# Predictions of a model fitted to DFT for materials that may not exist

[ML-r²SCAN+rVV10 with HSE06 band edges] HgIn4P4S [R3m], Li on Hg's site (remark: further charges may be stable): transition level ε(0/−1) measured from the VBM = 0.02 eV
[ML-r²SCAN+rVV10] Sr7Li7GdTaCl7O18 [P-1, No. 2]: K0 = 66 GPa
[ML-r²SCAN with HSE06 band edges] CaAl2O4 [P21/c], Ga on Al's site, in the growth that favours it most (remark: further charges may be stable): E_form (EF at midgap) = 0.45 eV
[ML-DFT-r2SCAN] TbPdBa2 [P4/nmm, No. 129]: E_f = -0.40 eV per atom
[ML-DD-RSH-CAM] MoO3 [P2_1/m, No. 11], N_O center (remark: further charges may be stable): transition level ε(0/−1) measured from the VBM = 2.89 eV
[ML-DFT-r2SCAN] SrMg2Si2 [I4/mmm, No. 139], paired Si-on-Mg and Mg-on-Si antisites, charge: 0: antisite pair formation energy (nearby sites) = 1.92 eV
[ML-HSE06 with spin–orbit coupling] Si0.34375Ge0.65625/Al0.75Ga0.25As0.75P0.25 interface on GaAs(110) (remark: this method failed a lab check): CBM of the second layer relative to the first layer = 0.15 eV
[ML-r²SCAN and r²SCAN+rVV10] Ba2Al8AgS16 [Pna2_1, No. 33]: static relative permittivity = 11.8
[ML-DFT-r2SCAN] AuAlWO6 [Pbcm, No. 57], paired Al-on-W and W-on-Al antisites, charge: 0: antisite pair formation energy (nearby sites) = 1.81 eV
[ML-r²SCAN with HSE06 band edges] CdSnP2 [I-42d], interstitial P (remark: further charges may be stable): transition level ε(0/−1) measured from the VBM = 1.12 eV
[ML-r²SCAN with hybrid band edges] film of a-SrHfO3 on InP (remark: a learned potential made the glass; this method failed a lab check): conduction-edge offset (insulator relative to the semiconductor) = 2.50 eV
[ML-r²SCAN+rVV10] amorphous Hf36As46Se18 (remark: a learned potential made the glass): mass density (ρ) = 8.70 g/cm3